Estimates for ideal, clean interfaces

Within surrogate r²SCAN+rVV10, a monoclinic CuAl (001)/tetragonal Cu₂ZnSiTe₄ (001) stack (remark: this method failed a lab check: work of separation) is found to have a work of separation of 1.45 J/m^2.
Within surrogate r²SCAN+rVV10, a hexagonal MoP (101̄1)/orthorhombic CaB₂O₄ (001) stack (remark: this method failed a lab check: work of separation) is found to have a work of separation of 0.74 J/m^2.
Within surrogate r²SCAN+rVV10, Sn (100) in contact with SrMoO₃ (110) (remark: this method has passed no lab check, and failed one on pairs that react) is found to have a work of separation of 1.04 J/m^2.
an orthorhombic Ti₃B₄ (001)/orthorhombic Ca₂Ge (100) stack was studied in surrogate r²SCAN+rVV10 (remark: this method failed a lab check: work of separation), where its work of separation equals 1.57 J/m^2.
Within surrogate r²SCAN+rVV10, a C49 ZrSi₂ (010)/hexagonal close-packed Lu (101̄0) stack is found to have a work of separation of 3.56 J/m^2.
Within surrogate r²SCAN+rVV10, P63/mmc Ti2GaN(0001) on Cmcm VB(010) is found to have a work of separation of 5.85 J/m^2.
Within surrogate r²SCAN+rVV10, Pm-3m YMg(110) on I4/m Zr5Te4(100) is found to have a work of separation of 1.25 J/m^2.
I4/mcm Ta2B(211) on Pm-3m SrMg(100) was studied in surrogate r²SCAN+rVV10, where its work of separation equals 2.46 J/m^2.
a hexagonal MoC (112̄0)/orthorhombic PdGe (011) stack was studied in surrogate r²SCAN+rVV10, where its work of separation equals 2.52 J/m^2.
a cubic TiN (100)/tetragonal PrOCl (001) stack was studied in surrogate r²SCAN+rVV10 (remark: this method failed a lab check: work of separation), where its work of separation equals 0.51 J/m^2.
CoAl(110) on WO2(100) (tugarinovite structure) was studied in surrogate r²SCAN+rVV10 (remark: this method has passed no lab check, and failed one on pairs that react), where its work of separation equals 2.18 J/m^2.
Within surrogate r²SCAN+rVV10, a rhombohedral Y₂C (101̄4)/hexagonal Mo₂GaC (0001) stack is found to have a work of separation of 3.18 J/m^2.
Within surrogate r²SCAN+rVV10, a face-centered cubic Rh (110)/cubic LuS (100) stack is found to have a work of separation of 3.56 J/m^2.
a trigonal SiTe₂ (0001)/cubic Mo₃Ge (100) stack was studied in surrogate r²SCAN+rVV10, where its work of separation equals 2.6 J/m^2.
a face-centered cubic Pt (111)/cubic LaRh₂ (111) stack was studied in surrogate r²SCAN+rVV10, where its work of separation equals 3.77 J/m^2.
Al (111) in contact with Sr-terminated SrSnO₃ (010) was studied in surrogate r²SCAN+rVV10 (remark: this method failed a lab check: a work of adhesion's change between two substrates), where its work of separation equals 1.28 J/m^2.
Within surrogate r²SCAN+rVV10, a 3C-Ag (111)/MAX-phase Zr₂InN (0001) stack is found to have a work of separation of 2.99 J/m^2.
a hexagonal TiB₂ (0001)/cubic ScB₁₂ (110) stack was studied in surrogate r²SCAN+rVV10, where its work of separation equals 6.23 J/m^2.
Within surrogate r²SCAN+rVV10, Pd (001) in contact with ZrN (001) (remark: this method has passed no lab check, and failed one on pairs that react) is found to have a work of separation of 3.55 J/m^2.
Within surrogate r²SCAN+rVV10, Pt (001) in contact with ZrSi (111) (remark: this method has passed no lab check, and failed one on pairs that react) is found to have a work of separation of 5.13 J/m^2.
a W5Si3-type V₅Si₃ (100)/TiAl3-type NbGa₃ (101) stack was studied in surrogate r²SCAN+rVV10, where its work of separation equals 3.9 J/m^2.
Within surrogate r²SCAN+rVV10, a cubic Ca (111)/orthorhombic IrGe (001) stack is found to have a work of separation of 2.62 J/m^2.
Within surrogate r²SCAN+rVV10, Pt (001) in contact with VSi-terminated V₃Si (001) (remark: this method has passed no lab check, and failed one on pairs that react) is found to have a work of separation of 5.32 J/m^2.
Within surrogate r²SCAN+rVV10, an orthorhombic RuB₂ (110)/hexagonal NbAu₂ (112̄0) stack is found to have a work of separation of 4.18 J/m^2.
Within surrogate r²SCAN+rVV10, a rhombohedral CuGaO₂ (011̄2)/rhombohedral B₆As (101̄1) stack is found to have a work of separation of 1.35 J/m^2.
a cubic ZrIr₃ (110)/orthorhombic PtO₂ (010) stack was studied in surrogate r²SCAN+rVV10 (remark: this method failed a lab check: work of separation), where its work of separation equals 4 J/m^2.
Nb(110) on Mo2C(101) (ζ-Fe2N structure) was studied in surrogate r²SCAN+rVV10 (remark: this method has passed no lab check, and failed one on pairs that react), where its work of separation equals 4.65 J/m^2.
Within surrogate r²SCAN+rVV10, a monoclinic YNbO₄ (010)/orthorhombic BaB₂Se₆ (001) stack is found to have a work of separation of 0.32 J/m^2.
Within surrogate r²SCAN+rVV10, a hexagonal MoN (101̄0)/orthorhombic LaRh (010) stack is found to have a work of separation of 2.48 J/m^2.
Within surrogate r²SCAN+rVV10, an orthorhombic YF₃ (010)/cubic SrTiO₃ (110) stack is found to have a work of separation of 1.43 J/m^2.
Within surrogate r²SCAN+rVV10, Fm-3m NbN(100) on Pa-3 PdAs2(100) is found to have a work of separation of 1.96 J/m^2.
Within surrogate r²SCAN+rVV10, P63/mmc BN(0001) on P-3m1 Cs2PtC2(10-10) is found to have a work of separation of 0.24 J/m^2.